## cubic F20 Na9 S2 Sb3 [Fm3̄m, cubic]
ML-r2SCAN results
predicted bandgap volume deformation potential α_V: -1.58 eV